# Values estimated by a neural network for known or invented materials

Ba1 N6 (P2_1/m), O dopant on a N site
functional: ML-r2SCAN with HSE06 band edges
remark: further charges may be stable
(0/1−) charge transition level above the VBM: 3.00 eV

FeSi4As4 (P1), O on As's site
functional: ML-HSE06
remark: further charges may be stable
(0/1−) charge transition level above the VBM: 1.44 eV